{"compound": "orthorhombic Cs2Ag2TeS", "space_group": "Pmma, No. 51", "method": "ML-HSE06+D3", "estimated least direct gap [eV]": 2.41}
{"compound": "monoclinic PdInWF6", "space_group": "C2/c, No. 15", "method": "ML-hybrid DFT (HSE06)", "estimated least direct gap [eV]": 1.37}
{"compound": "monoclinic HgCo(SO4)2", "space_group": "P2_1/c, No. 14", "method": "ML-hybrid DFT (HSE06)", "estimated least direct gap [eV]": 4.00}
{"compound": "orthorhombic CuMoO4 (copper molybdate)", "space_group": "Cmcm, No. 63", "method": "ML-hybrid DFT (HSE06)", "estimated least direct gap [eV]": 3.79}
{"compound": "C2H6MgO6", "space_group": "Pbca", "method": "ML-hybrid DFT (HSE06)", "estimated least direct gap [eV]": 7.06}
{"compound": "monoclinic CuSeO4 (copper selenate)", "space_group": "C2/c, No. 15", "method": "ML-hybrid DFT (HSE06)", "estimated least direct gap [eV]": 4.22}
{"compound": "orthorhombic SrLaAuS3", "space_group": "Pmn2_1, No. 31", "method": "ML-r2SCAN+rVV10", "estimated least direct gap [eV]": 1.56}
{"compound": "orthorhombic ZnMnFeO4", "space_group": "Pnma, No. 62", "method": "ML-r2SCAN+U", "estimated least direct gap [eV]": 0.98}
{"compound": "rhombohedral SmAg3S3", "space_group": "R-3, No. 148", "method": "ML-hybrid DFT (HSE06)", "remark": "4f levels left out", "estimated least direct gap [eV]": 2.11}
{"compound": "tetragonal CaAu2F12", "space_group": "P-4m2, No. 115", "method": "ML-GW (G0W0 from r2SCAN)", "estimated least direct gap [eV]": 5.37}
{"compound": "Fe7As10O18Cl8", "space_group": "P-1", "method": "ML-hybrid DFT (HSE06)", "estimated least direct gap [eV]": 3.26}
{"compound": "orthorhombic La2AgAsS5", "space_group": "Cmc2_1, No. 36", "method": "ML-DFT (r2SCAN)", "estimated least direct gap [eV]": 1.17}
{"compound": "rhombohedral Rb3K3MgBr8", "space_group": "R-3m, No. 166", "method": "ML-hybrid DFT (HSE06)", "estimated least direct gap [eV]": 5.32}
{"compound": "ScGaTiO5", "space_group": "P-1", "method": "ML-DFT (r2SCAN)", "estimated least direct gap [eV]": 3.48}
{"compound": "triclinic CsK2RbPo2Cl12", "space_group": "P1, No. 1", "method": "ML-r2SCAN+rVV10", "estimated least direct gap [eV]": 3.48}
{"compound": "trigonal As2O2(O2)", "space_group": "P31m, No. 157", "method": "ML-DFT (r2SCAN)", "estimated least direct gap [eV]": 4.28}